Rough figures, taken from calculations and perturbed at random.

The E_seg (from bulk Si) for B substituting for Ge or Si at the Si₀.₅Ge₀.₅/Si(111) heterointerface (1.95×10¹⁴ per cm²) (remark: the alloy is an ordered stand-in), according to approximate r2SCAN meta-GGA, is about -0.2 eV.
Evaluating the E_seg (from bulk Si) for F as an interstitial at the interface of Ge on Si(111) (1.95×10¹⁴ per cm²) (remark: another sort of site lies lower) with approximate r2SCAN meta-GGA gives -0.04 eV.
Note that the approximate r2SCAN meta-GGA interface segregation energy with respect to a bulk-like site in Al₀.₅Ga₀.₅As for C substituting for As at the Al₀.₅Ga₀.₅As/GaAs(001) heterointerface (1.56×10¹⁴ per cm²) is 0.0 eV.
Approximate HSE06 hybrid DFT predicts the interface segregation energy with respect to a bulk-like site in Al₀.₅Ga₀.₅As for P substituting for As at the Al₀.₅Ga₀.₅As/GaAs(001) heterointerface (1.56×10¹⁴ per cm²) to be 0.05 eV.
Result for Sb substituting for As at the Al₀.₅Ga₀.₅As/GaAs(001) heterointerface (0.78×10¹⁴ per cm²), approximate r2SCAN meta-GGA level, interface segregation energy with respect to a bulk-like site in GaAs: 0.04 eV.
Within approximate r2SCAN meta-GGA, the interface segregation energy with respect to a bulk-like site in Al₀.₂₅Ga₀.₇₅N for Sc in place of Al or Ga at the interface of Al0.25Ga0.75N on GaN(0001) (0.95×10¹⁴ per cm²) comes to about 0.03 eV.
The approximate HSE06 hybrid DFT E_seg (from bulk Si) for Sb substituting for Ge or Si at the Si₀.₇₅Ge₀.₂₅/Si(110) heterointerface (1.19×10¹⁴ per cm²) (remark: the alloy is an ordered stand-in) is 0.0 eV.
Here the E_seg (from bulk Si) for N substituting for Ge or Si at the Si₀.₇₅Ge₀.₂₅/Si(110) heterointerface (1.19×10¹⁴ per cm²) (remark: another sort of site lies lower; the alloy is an ordered stand-in) is given by approximate HSE06 hybrid DFT as about -0.1 eV.
For O replacing As or P at the interface of In₀.₅Ga₀.₅P grown on GaAs(001) (0.78×10¹⁴ per cm²), we find the approximate r2SCAN meta-GGA interface segregation energy with respect to a bulk-like site in In₀.₅Ga₀.₅P to be 0.0 eV.
Estimated interface segregation energy with respect to a bulk-like site in Si₀.₇₅Ge₀.₂₅ for Pb substituting for Ge or Si at the Si₀.₇₅Ge₀.₂₅/Si(110) heterointerface (0.6×10¹⁴ per cm²) (remark: the alloy is an ordered stand-in) (approximate r2SCAN meta-GGA): about 0.0 eV.
Based on approximate HSE06 hybrid DFT, the E_seg (from bulk Si) for Al substituting for Ge or Si at the Si₀.₅Ge₀.₅/Si(001) heterointerface (1.69×10¹⁴ per cm²) (remark: the alloy is an ordered stand-in) is estimated at about -0.4 eV.
Property: E_seg (from bulk Si); system: Bi in place of Ge or Si at the interface of Si0.5Ge0.5 on Si(111) (1.95×10¹⁴ per cm²) (remark: the alloy is an ordered stand-in); approximate HSE06 hybrid DFT value: -0.01 eV.
At the approximate r2SCAN meta-GGA level, the E_seg (from bulk Si) for Sb in place of Ge or Si at the interface of Ge on Si(001) (1.69×10¹⁴ per cm²) is about 0.05 eV.
We report the approximate HSE06 hybrid DFT interface segregation energy with respect to a bulk-like site in In₀.₂₅Ga₀.₇₅N for Be replacing Ga or In at the interface of In₀.₂₅Ga₀.₇₅N grown on GaN(0001) (2.85×10¹⁴ per cm²) as 0.1 eV.
For B in place of Al or Ga at the interface of Al0.5Ga0.5As on GaAs(001) (0.78×10¹⁴ per cm²), we find the approximate r2SCAN meta-GGA interface segregation energy with respect to a bulk-like site in Al₀.₅Ga₀.₅As to be 0.03 eV.
This section concerns Te_Ge or Te_Si at the interface between Si and the Si₀.₇₅Ge₀.₂₅(001) substrate (1.66×10¹⁴ per cm²) (remark: the alloy is an ordered stand-in), whose E_seg (from bulk Si) in approximate r2SCAN meta-GGA is -0.02 eV.
We report the approximate r2SCAN meta-GGA interface segregation energy with respect to a bulk-like site in InP for Sc replacing Al or In at the interface of In₀.₅Al₀.₅As grown on InP(001) (1.43×10¹⁴ per cm²) as -0.07 eV.
